Surrogate-model predictions

Fm-3m Au(111) on P63/mmc Zn(0001) was studied in ML-estimated r2SCAN+rVV10, where its work of separation equals 1.9 J/m². a Re(0001)/CsHgF3(110) junction was studied in ML-estimated r2SCAN+rVV10 (remark: this method failed a lab check: work of separation), where its work of separation equals 1.6 J/m². Within ML-estimated r2SCAN+rVV10, a FeAl6(100)/TiSi(110) junction is found to have a work of separation of 2.4 J/m². Within ML-estimated r2SCAN+rVV10, a ZrN(100)/ScRh3(111) junction is found to have a work of separation of 2.9 J/m². Within ML-estimated r2SCAN+rVV10, a PdHg(110)/Ru5Si3(010) junction is found to have a work of separation of 2.7 J/m². Within ML-estimated r2SCAN+rVV10, an Ag3Sn(100)/Tm(10-10) junction is found to have a work of separation of 2.5 J/m². Within ML-estimated r2SCAN+rVV10, a TbZn(110)/TiAl3(101) junction is found to have a work of separation of 2.7 J/m². Within ML-estimated r2SCAN+rVV10, a TiGa3(001)/PdCoO2(01-12) junction is found to have a work of separation of 2.9 J/m². Within ML-estimated r2SCAN+rVV10, P213 PdGa(110) on P6/mmm YB2(10-11) is found to have a work of separation of 2.8 J/m². a NdSe2(100)/BiInO3(110) junction was studied in ML-estimated r2SCAN+rVV10, where its work of separation equals 0.8 J/m². Within ML-estimated r2SCAN+rVV10, a Nd(0001)/LaPd3(111) junction is found to have a work of separation of 2.4 J/m². Within ML-estimated r2SCAN+rVV10, P42/mnm RuO2(110) on Pnma PbCl2(100) (remark: this method failed a lab check: work of separation) is found to have a work of separation of 0.9 J/m². a Sc5Ge3(0001)/Mo(111) junction was studied in ML-estimated r2SCAN+rVV10, where its work of separation equals 4.1 J/m². Within ML-estimated r2SCAN+rVV10, a Ni3C(10-14)/Nb2B3(010) junction is found to have a work of separation of 5.3 J/m². Pm-3m NiAl(110) on Pm-3m TbHg(100) was studied in ML-estimated r2SCAN+rVV10, where its work of separation equals 2.6 J/m². a HfSi2(010)/Mg(0001) junction was studied in ML-estimated r2SCAN+rVV10, where its work of separation equals 2 J/m².